SrBi6O4(PO4)4 (P-1), La on Sr's site, in the growth that favours it most; ML-r2SCAN with HSE06 band edges (remark: further charges may be stable); formation energy with Fermi level in mid gap: -0.6 eV